Rough figures, taken from calculations and perturbed at random.

The value we adopt for the approximate DFT-r2SCAN segregation energy per defect of a Σ3(112) Mo bicrystal with C inserted at grain-boundary interstitial site 1 (2× supercell) is -1.61 eV.
Within the approximate DFT-r2SCAN approximation, the segregation energy (from the interior of In0.5Al0.5As) for Si substituting for Al or In at the In0.5Al0.5As/InP(001) interface (1.43×10¹⁴ atoms/cm²) takes the value -0.32 eV.
Next is Ga on Hf's site next to Sr on Hf's site in HfZrO4 (Pc, an ordered alloy) (remark: the host may rearrange around Ga_Hf–Sr_Hf(-1)), where approximate DFT-r2SCAN puts the metastable transition level above valence band (-1/-2) at about 1.19 eV.
Result for GaSb(110) contacted by NiAs(10-10) (remark: this method failed a lab check: a barrier's change between two metals on one substrate), approximate r2SCAN+rVV10 with HSE06 band edges level, hole barrier: 0.3 eV.
Approximate DFT-HSE06 predicts the transition level above valence band (-2/-4) for a vacancy of O next to a vacancy of O in HfO2 (Pca21) to be about 5.8 eV.
Using approximate DFT-r2SCAN, we find that the binding energy (positive if they attract) (N_O(+4) + Zr_In(+1) → N_O–Zr_In(+5)) for N on O's site next to Zr on In's site in bixbyite In2O3 (Ia-3) (remark: N_O–Zr_In(+5) may not be converged) is -1.48 eV.
For the shift of the electron barrier of a-Ti0.50Si0.50/Si interface model 23 with B_Si in plane 3 (site 1, 4 Si in the first shell), approximate HSE06 + spin-orbit coupling (Ansatz) yields about 0.4 eV.
According to approximate DFT-HSE06, the binding energy (positive if they attract) (between neutral defects) for the hydrogen-hydrogen pair (H_i–H_i) in rutile germanium dioxide equals about -0.36 eV.
The predicted work of separation for the NbC(001)–CuPd(110) interface, using approximate r2SCAN+rVV10, is about 2.34 J/m².
Property: shift of the band offsets (In0.25Ga0.75N less GaN); system: Al substituting for Ga or In at the In0.25Ga0.75N/GaN(0001) interface (2.85×10¹⁴ atoms/cm²); approximate DFT-HSE06 value: 0.05 eV.
Applied to lanthanum substituting for calcium (LaCa) in alpha-calcium fluoride, approximate DFT-r2SCAN gives the transition level above valence band (+1/0) as about 7.50 eV.
For the transition level above valence band (+3/+2) of Y on Al's site next to a vacancy of N in wurtzite AlN (P63mc), approximate DFT-r2SCAN yields -0.12 eV.
This section concerns Rh alloyed with Bi (T = 450 K), whose segregation energy at the deepest site in approximate DFT-r2SCAN is -1.08 eV.
Within approximate DFT-r2SCAN, the segregation energy (from the interior of InP) for Se substituting for As or P at the In0.5Ga0.5As/InP(001) interface (1.43×10¹⁴ atoms/cm²) comes to -0.09 eV.
